Output of a DFT surrogate for known or invented materials (not simulated directly):

According to ML-r²SCAN, Co4Si4Tb3Ti [Pnma, orthorhombic] has a bulk modulus of 118 GPa.
At the ML-r²SCAN+U level, Ca2CoNiO12Si4 [C2, monoclinic] shows a bulk modulus of 128 GPa.